A fitted model's guesses (not simulated directly).

Compound; Symmetry; Method; Remark; Result
Mg2Cd3Ga6; C2/m; ML-MS2; -; total DOS at the Fermi energy 0.326 per eV per atom
glassy Sb-Ge-Se (34 at.% Ge and 28 at.% Se, balance Sb); -; ML-r2SCAN+rVV10; a learned potential made the glass; mean coordination number ⟨r⟩ 3.1